Task: estimate the ML-HSE06 result for Sn-site Co (CoSn) in β-NaFeO2-type MgSnN$_{2}$ (remark: further charges may be stable).
Answer: (0/-) acceptor level above the valence band 1.27 eV

Task: estimate the ML-HSE06 result for ZrTi$_{3}$O$_{8}$ (space group Pca2$_{1}$, no. 29).
Answer: estimated electronic band gap 4.25 eV

Q: What does ML-r2SCAN give for Cr$_{6}$AsS$_{4}$ (space group C2/m, no. 12)?
A: The estimated electronic band gap is 0.00 eV.

Q: What does ML-r2SCAN give for CrRh$_{2}$ (space group P6$_{3}$/mmc, no. 194)?
A: The Drude plasma frequency is 3.98 eV.

Q: What does ML-r2SCAN give for CoNi$_{2}$ (space group Pm, no. 6)?
A: The shear elastic modulus is 98 GPa.

Q: What does ML-r2SCAN+rVV10 give for the PdBi$_{2}$/1L-HfS$_{2}$ contact?
A: The rigid work of separation is 0.41 J m-2.

Q: What does ML-r2SCAN give for Cs$_{2}$CdH$_{4}$(010) (space group Pnma, no. 62) (from the bulk band edges)?
A: The ionisation energy is 4.84 eV.

Q: What does ML-r2SCAN give for aluminum titanium hafnium oxide glass (Ti/(Al+Ti+Hf) = 0.3, Hf/(Al+Ti+Hf) = 0.26) (remark: a learned potential made the glass)?
A: The static dielectric constant ε$_{0}$ is 16.4.